Machine-learned estimates follow: all values approximate what the named method would give, and none is a calculation or measurement. Some random noise has been added.

For the molybdenum(110)/niobium carbide (001) (rock salt type) interface after the addition of 11.0 atoms/nm² of F (remark: this method has passed no lab check, and failed one on pairs that react), we find the surrogate r²SCAN+rVV10 work of separation after relaxation to be about 1.1 J m⁻².
In surrogate r²SCAN+rVV10, the relaxed separation work (lower of the values for leaving the impurity on the film or on the substrate) associated with an interface holding a sheet density of 1.1e15 C atoms per cm² between nickel(111) and nickel germanide (210) (MnP type) (remark: this method has passed no lab check, and failed one on pairs that react) is 1.40 J m⁻².
For the nickel monoaluminide (110)/dinickel boride (112) (CuAl2 type) boundary decorated with 8.8e14 atoms/cm² of H (remark: not checked against measurements), surrogate DFT (r2SCAN) gives the film-substrate work of separation (including relaxation, with the impurity remaining on the surface where it is more stable) as about 1.8 J m⁻².
The entry for one Zn atom adsorbed on the sheet paired with a single S adatom at nearest-neighbour distance in 1L-MoTe₂ (remark: all defects neutral) records the surrogate hybrid DFT (HSE06) defect-pair binding energy as 2.0 eV.
In the surrogate hybrid DFT (HSE06) description of a vacancy whose nearest neighbours include two Ga and two P in α-germanium, the full dissociation energy (cost of separating the cluster into a vacancy and individual dopants, all neutral) is 3.7 eV.
Result for a single vanadium interstitial at the nickel monosilicide (MnP type)/germanium(001) interface (remark: an idealized interface), surrogate DFT (r2SCAN) level, interfacial dopant segregation energy: -2.3 eV.
At the surrogate DFT (r2SCAN) level, the interfacial segregation energy for the C_i defect at the interface between tungsten digermanide (MoSi2 type) and silicon(001) (remark: an idealized interface) is -2.98 eV.
The surrogate hybrid DFT (HSE06) result for the complex binding energy (neutral defects, energy cost of separating the pair) of Se on P's site next to interstitial Ni in zinc-blende InP (F-43m) is about 0.6 eV.
The surrogate hybrid DFT (HSE06) prediction for the binding energy Eb (neutral defects, energy cost of separating the pair) of a vacancy of O next to interstitial H in rhombohedral LaAlO3 (R-3c) is 3.86 eV.
If you need the complex binding energy for neutral defects (> 0 is attractive) for the nitrogen–zinc complex (N(Si)–Zn(i)) in zinc-blende SiGe (an ordered alloy), surrogate hybrid DFT (HSE06) gives 2.99 eV.
